Rough figures, taken from calculations and perturbed at random

With approximate HSE06, we obtain for the Zn_Si substitutional defect directly beside Si at an interstitial site in diamond cubic Si (remark: Zn_Si–Si_i(+2) has rearranged away from the named sites) a pair binding energy (Zn_Si(0) + Si_i(+2) → Zn_Si–Si_i(+2)) of 3.98 eV.
Calculations on S replacing an O atom next to Ta substituting for Hf in monoclinic HfO2 with approximate HSE06 (remark: a level of S_O–Ta_Hf may be missing) yield a binding energy of the +3 complex of -0.33 eV.
Calculations on the nearest-neighbour configuration of the Ti-on-Si substitution and substitutional Cl on the C site in 4H-SiC (P63mc) with approximate HSE06 yield an energy lowering upon pairing, Cl_C(+3) + Ti_Si(0) → Cl_C–Ti_Si(+3) of 1.01 eV.
With approximate HSE06, we obtain for one C atom in place of a host O atom and a single Ta atom replacing Hf on neighbouring sites in Hf0.5Zr0.5O2 in hafnia's polar orthorhombic form, with Hf and Zr in alternate (001) planes a binding energy (attraction positive) for C_O(-2) + Ta_Hf(+1) → C_O–Ta_Hf(-1) of 0.97 eV.